A fitted model's guesses for known or invented materials (not first-principles results).

When Al<sub>0.5</sub>Y<sub>0.5</sub>O<sub>1.29</sub>N<sub>0.14</sub> on 1L molybdenum diselenide is calculated with ML-r²SCAN with hybrid band edges (remark: a learned potential made the glass; this method failed a lab check), the CBO (Al<sub>0.5</sub>Y<sub>0.5</sub>O<sub>1.29</sub>N<sub>0.14</sub> relative to MoSe<sub>2</sub>) is 2.60 eV.